ML-DFT-r2SCAN gives ScNi4Ga2 (space group Cmmm) a L* of 81.8.
ML-r²SCAN+U predicts that YCo3Pd4O12 (space group Im-3) has a L* of 65.6.
ML-DFT-r2SCAN predicts that Sc2Pd2Zn (space group Immm) has a L* of 74.3.
ML-DFT-r2SCAN gives Zr2RhMn (space group Fm-3m) a L* of 77.5.